ScCu in Cmcm, (100) surface / an ML model of the study of adsorption in HSE06+D4 (starting from r2SCAN's structures) / ΔE_O* (HSE06+D4) -3.11 eV
intermetallic CrPd9In2 in Ama2 / ML-r2SCAN meta-GGA / plasma frequency 2.93 eV
palladium copper sulfide (Pd5CuS) in P4/mmm / ML-r2SCAN meta-GGA / shear modulus μ 45.6 GPa
rhombohedral NaScO2(10-14)/monoclinic TaSe3(10-1) interface / ML-r2SCAN+rVV10 (remark: this method failed a lab check) / work of separation 0.30 J/m²
Ga5As3Te3 in Pc / ML-r2SCAN meta-GGA / formation energy from the elements -0.41 eV atom⁻¹
Sb2O3(100) with an Al3Sc(111) overlayer / ML-r2SCAN+rVV10 with HSE06 band edges / φBn 0.91 eV
intermetallic Mg2Pd3In3 in P63/mcm / ML-r2SCAN meta-GGA / formation energy from the elements -0.52 eV atom⁻¹
indium gallium sulfide (InGa5S8) in Cc / ML-r2SCAN meta-GGA / formation energy from the elements -0.79 eV atom⁻¹